Q: What does ML-r2SCAN+rVV10 give for SrCuF4 (space group #62)?
A: The effective mass of a hole (m*_h) is 21 mₑ.

Q: What does ML-HSE06 hybrid DFT give for Sr3Ca3Co4Si8O28 (space group #15)?
A: The predicted band-gap energy is 3.0 eV.

Q: What does an ML model of a dielectric-dependent hybrid+SOC give for SrZrO3/SrSnO3 on LaAl0.5Ga0.5O3(001) (remark: this method failed a lab check)?
A: The valence band offset E_v(SrZrO3) − E_v(SrSnO3) is 0.4 eV.

Task: estimate the ML-r2SCAN+rVV10 result for V3AsBrCl6 (space group #156).
Answer: effective mass of a hole (m*_h) 11 mₑ

Task: estimate the ML-r2SCAN meta-GGA result for Cu as a dilute alloying solute in Ir (iridium) (space group #225).
Answer: E_sol relative to the pure solute element 0.5 eV

Task: estimate the ML-r2SCAN meta-GGA result for the Mg2Au/ZnO (10-10) contact.
Answer: interfacial energy per unit area (γ_int) -2.7 J/m²

Q: What does ML-r2SCAN meta-GGA give for (Pa,Ti)O_x-inserted amorphous SiO2/HfO2 (inserted cations: 75% Pa, 25% Ti) (remark: a learned potential made the glass; this method failed a lab check; the HfO2 is largely crystalline)?
A: The ΔVt is -0.18 V.

Task: estimate the ML-r2SCANh result for Fr3LiIrO4 (space group #15).
Answer: ε_inf 3.7

Task: estimate the ML-r2SCAN+rVV10 with HSE06 band edges result for monolayer ZrS3 on AuAl2(111) (remark: this method failed a lab check).
Answer: Schottky barrier height for electrons 0.2 eV

Q: What does ML-HSE06+SOC give for the MgS0.4375Se0.5Te0.0625–Cd0.1875Zn0.8125Se heterointerface, coherently strained to (001)-oriented Zn0.0625Cd0.9375S (remark: this method failed a lab check)?
A: The conduction band offset E_c(Zn0.8125Cd0.1875Se) − E_c(MgS0.4375Se0.5Te0.0625) is -0.7 eV.

Q: What does ML-HSE06 hybrid DFT give for Y3CuTe5 (space group #8)?
A: The predicted band-gap energy is 0.9 eV.

Q: What does ML-r2SCAN meta-GGA give for the SmRu2Si2 (101) surface (space group #139)?
A: The WF is 4.4 eV.

Task: estimate the ML-r2SCAN meta-GGA result for the MnSn4Se5 (001) surface (space group #79) (from the bulk band edges).
Answer: valence band maximum below the vacuum level 4.3 eV

Q: What does ML-HSE06 hybrid DFT give for Ge0.05Sb0.12Se0.55S0.28 glass (remark: a learned potential made the glass)?
A: The predicted electronic band gap ignoring tail states is 2.0 eV.

Q: What does ML-r2SCAN+rVV10 give for Co(0001) on HfSi(111) (FeB structure) (remark: this method failed a lab check)?
A: The separation work is 3.7 J/m².

Task: estimate the ML-r2SCAN+U result for a neutral vacant Fe site in MgFe2Sn4PbO12 (space group #1) (Fe-rich conditions).
Answer: defect formation energy 1.3 eV

Q: What does ML-r2SCAN meta-GGA give for a neutral vacant Co site in Co3Ga2Ge (space group #65) (Co-rich conditions)?
A: The defect formation energy is -0.1 eV.

Task: estimate the ML-r2SCAN with hybrid band edges result for the Ge–Ta0.8Zr0.2O2.4 interface (remark: a learned potential made the glass; this method failed a lab check).
Answer: conduction band offset E_c(Ta0.8Zr0.2O2.4) − E_c(Ge) 1.7 eV

Q: What does ML-r2SCAN meta-GGA give for the Ti4Ir3 (105) surface (space group #139)?
A: The WF is 4.1 eV.

Q: What does ML-r2SCAN+D4 give for Ca5In (space group #123)?
A: The modulus of elasticity in shear is 14 GPa.

Q: What does ML-r2SCAN with HSE06 band edges give for the Ni2P/N-terminated diamond (001) contact (remark: this method failed a lab check)?
A: The Schottky barrier height for electrons is 3.2 eV.

Task: estimate the ML-DFT (PBEsol) result for ZrNbHgC (space group #186).
Answer: B_0 155 GPa

Task: estimate the ML-r2SCAN meta-GGA result for YF3 (space group Pm-3n).
Answer: B_0 116 GPa

Q: What does ML-r2SCAN meta-GGA give for AgLu3O5 (space group #33)?
A: The modulus of elasticity in shear is 49 GPa.